At the ML-r²SCAN level, Ni₂₄Cu₃Co₂In₉Mn₄ in I4/mmm shows a bandwidth of hyperbolic dispersion of 0.00 eV.
At the ML-r²SCAN level, Au₃Cu₂Y₅As₁₅ in I4mm shows a bandwidth of hyperbolic dispersion of 0.07 eV.
According to ML-r²SCAN, MgBeP in P-6m2 has a bandwidth of hyperbolic dispersion of 0.18 eV.
At the ML-r²SCAN level, AuSb in C2/m shows a bandwidth of hyperbolic dispersion of 0.00 eV.
At the ML-r²SCAN level, NiGeCu₆ in P4/mmm shows a bandwidth of hyperbolic dispersion of 0.00 eV.
According to ML-r²SCAN, ZnCu₄La₂Ge₃ in P2/m has a bandwidth of hyperbolic dispersion of 0.00 eV.
At the ML-r²SCAN level, PdNb₅ in P4/mmm shows a bandwidth of hyperbolic dispersion of 0.00 eV.
According to ML-r²SCAN, SnAu₂CaSi in Imm2 has a bandwidth of hyperbolic dispersion of 0.00 eV.